Rough figures, taken from calculations and perturbed at random

At the approximate HSE06 hybrid DFT level, the P–Cl complex (P(C)–Cl(C)) in 4H-silicon carbide (remark: at or just beyond a band edge in HSE06) shows a (1-/2-) level relative to the valence band maximum of 3.28 eV. At the approximate HSE06 hybrid DFT level, the N–N complex (N(Te)–N(Te)) in zinc blende ZnTe (remark: the host may rearrange around N_Te–N_Te(+2)) shows a (2+/2-) level's depth below the conduction band minimum of 1.85 eV. According to approximate r2SCAN meta-GGA, Ga hopping between interstitial positions in zircon-type ZrSiO₄ (charge state +1) has a barrier to migration in the [0 0 1] direction of 0.46 eV. At the approximate r2SCAN meta-GGA level, vacancy-mediated Nb diffusion on the Ru sublattice in hcp ruthenium shows a migration barrier in all three dimensions of 2.57 eV. According to approximate HSE06 hybrid DFT, Sn hopping between interstitial positions in diamond-cubic carbon (charge state 0, unpaired electrons: 2) (remark: If the spin changes on the way, to 0 unpaired electrons, the barrier in r2SCAN could be as low as 5.76 eV; If the spin changes on the way, to 0 unpaired electrons, the barrier in HSE06 could be as low as 5.79 eV; In r2SCAN, in the smaller cell, this record's own spin lies at only 5.92 eV at the highest saddle of the path with 0 unpaired electrons) has a migration barrier in all three dimensions of 6.78 eV. According to approximate HSE06 hybrid DFT, Hf on In's site next to Mg on Zn's site in InGaZnO4 (P2/m) (an ordered alloy) has a binding energy (neutral pair from neutral constituents, positive means attraction) of -0.22 eV. According to approximate r2SCAN meta-GGA, Hf migration by the interstitial mechanism in YF3 (Pnma) (orthorhombic, charge +2) (remark: At the highest saddle the closed shell isn't the lowest electronic state) has a barrier to migration in the [0 1 0] direction of 1.21 eV. At the approximate HSE06 hybrid DFT level, the O–C complex (O(S)–C(S)) in tungstenite (tungsten disulfide) (No. 194) (remark: C_S–O_S(0) has its parts in two layers) shows a binding energy (Fermi energy at the valence band edge, positive means attraction) of 0.52 eV. At the approximate r2SCAN meta-GGA level, Mn migration by the interstitial mechanism in BN (P63/mmc) (hexagonal, charge 0, unpaired electrons: 3) shows a migration energy barrier E_m parallel to the (0 0 1) plane of 0.64 eV. According to approximate HSE06 hybrid DFT, a N atom occupying an O lattice site in alpha-quartz germanium dioxide (No. 152) (remark: the host may rearrange around N_O(+2)) has a (2+/1+) level's depth below the conduction band minimum of 4.24 eV. At the approximate HSE06 hybrid DFT level, the vacancy–P complex (V(Si)–P(Si)) in hafnon (hafnium silicate) (remark: P_Si–v_Si(+1) can rearrange into a lower defect; P_Si–v_Si can rearrange into a lower defect) shows a (1+/0) level relative to the valence band maximum of 1.77 eV. According to approximate r2SCAN meta-GGA, Co hopping between interstitial positions in bixbyite indium oxide (charge state +3) (remark: At the highest saddle the closed shell isn't the lowest electronic state; If the spin changes on the way, to 2 unpaired electrons, the barrier in r2SCAN in the smaller cell could be as low as 1.27 eV; If the spin changes on the way, to 4 unpaired electrons, the barrier in r2SCAN could be as low as 1.04 eV; If the spin changes on the way, to 4 unpaired electrons, the barrier in HSE06 could be as low as 0.83 eV) has a migration barrier in all three dimensions of 2.03 eV. At the approximate HSE06 hybrid DFT level, F on O's site in Si2N2O (Cmc21) shows a (1+/1-) level relative to the valence band maximum of 3.92 eV. According to approximate HSE06 hybrid DFT, Mg on In's site next to S on P's site in zinc-blende InP (F-43m) has a binding energy (neutral pair from neutral constituents, positive means attraction) of 1.96 eV. At the approximate HSE06 hybrid DFT level, the Sc–Mg complex (Sc(Hf)–Mg(Hf)) in baddeleyite-type hafnium oxide shows a binding energy (Mg(Hf)²⁻ + Sc(Hf)¹⁻ → (Mg(Hf)–Sc(Hf))³⁻, positive means attraction) of -0.72 eV. According to approximate HSE06 hybrid DFT, the vacancy–Sr complex (V(O)–Sr(Zr)) in monoclinic zirconia has a binding energy (Sr(Zr)²⁻ + V(O)⁰ → (Sr(Zr)–V(O))²⁻, positive means attraction) of 0.55 eV. According to approximate HSE06 hybrid DFT, the Bi–B complex (Bi(Ge)–B(Ge)) in diamond-cubic germanium has a binding energy (neutral pair from neutral constituents, positive means attraction) of 1.38 eV. At the approximate HSE06 hybrid DFT level, the S–Ga complex (S(O)–Ga(Si)) in α-quartz silica (No. 154) shows a binding energy (Ga(Si)¹⁻ + S(O)¹⁺ → (Ga(Si)–S(O))⁰, positive means attraction) of 1.88 eV. At the approximate r2SCAN meta-GGA level, vacancy-mediated Ti diffusion on the Ir sublattice in fcc iridium shows a migration barrier in all three dimensions of 2.92 eV. At the approximate HSE06 hybrid DFT level, the H–Sn complex (Hᵢ–Sn(Ga)) in monoclinic gallium oxide shows a binding energy (Sn(Ga)¹⁺ + Hᵢ¹⁺ + 2 e⁻ → (Sn(Ga)–Hᵢ)⁰, positive means attraction) of -0.02 eV. According to approximate HSE06 hybrid DFT, the In–Au complex (In(Si)–Au(Si)) in diamond cubic silicon has a binding energy (Au(Si)¹⁺ + In(Si)⁰ → (Au(Si)–In(Si))¹⁺, positive means attraction) of 0.77 eV. At the approximate HSE06 hybrid DFT level, the Na–Al complex (Na(Zn)–Al(Zn)) in wurtzite zinc oxide (No. 186) (remark: a level of Na_Zn may be missing) shows a binding energy (Al(Zn)¹⁺ + Na(Zn)¹⁻ → (Al(Zn)–Na(Zn))⁰, positive means attraction) of 0.73 eV. At the approximate HSE06 hybrid DFT level, vacancy-mediated Ti diffusion on the Sc sublattice in bixbyite scandium oxide (charge state -2) shows a migration barrier in all three dimensions of 2.66 eV. At the approximate r2SCAN meta-GGA level, Co hopping between interstitial positions in bulk 2H-molybdenum disulfide (charge state +1, unpaired electrons: 2) shows a migration energy barrier E_m parallel to the (0 0 1) plane of 0.11 eV. According to approximate HSE06 hybrid DFT, the F–Fe complex (Fᵢ–Fe(Ga)) in wurtzite gallium nitride (No. 186) (remark: Fe_Ga–F_i(+1) can rearrange into a lower defect; Fe_Ga–F_i can rearrange into a lower defect) has a (1+/0) level relative to the valence band maximum of -0.28 eV. According to approximate HSE06 hybrid DFT, the H–H complex (Hᵢ–Hᵢ) in zinc blende aluminum arsenide (No. 216) has a binding energy (Fermi energy at the valence band edge, positive means attraction) of -0.07 eV. According to approximate HSE06 hybrid DFT, the C–C complex (C(O)–C(O)) in α-alumina (No. 167) (remark: C_O–C_O(+6) may not be converged; C_O–C_O(+4) may not be converged; the host may rearrange around C_O–C_O(+4); a level of C_O–C_O may be missing) has a (6+/4+) level relative to the valence band maximum of 0.2 eV. At the approximate HSE06 hybrid DFT level, Be on Ga's site next to Si on Sb's site in zinc-blende GaSb (F-43m) shows a binding energy (neutral pair from neutral constituents, positive means attraction) of -0.15 eV. At the approximate HSE06 hybrid DFT level, the Ti–La complex (Ti(Hf)–La(Hf)) in ordered Hf₀.₅Zr₀.₅O₂ (No. 7) (ordered alloy phase) shows a (0/1-) level's depth below the conduction band minimum of 4.78 eV. According to approximate HSE06 hybrid DFT, the H–Li complex (Hᵢ–Li(Al)) in 2H-aluminum nitride has a binding energy (neutral pair from neutral constituents, positive means attraction) of 4.86 eV. According to approximate r2SCAN meta-GGA, Ta migration by the interstitial mechanism in GaAs (F-43m) (zinc-blende, charge +2, unpaired electrons: 3) (remark: If the spin changes on the way, to 1 unpaired electrons, the barrier in r2SCAN could be as low as 1.73 eV) has a migration barrier in all three dimensions of 1.58 eV. At the approximate HSE06 hybrid DFT level, the N–Ca complex (N(O)–Ca(La)) in rhombohedral perovskite lanthanum aluminate (remark: the host may rearrange around Ca_La–N_O(+1)) shows a (1+/1-) level relative to the valence band maximum of 1.45 eV.